Task: estimate the ML-r²SCAN with HSE06 band edges result for a W5Si3/Si(100) Schottky junction (remark: this method failed a lab check).
Answer: n-type Schottky barrier 0.59 eV